Ir2HfTe4 in Fd-3m by ML-HSE06 → net magnetic moment μ 0.000 μB per atom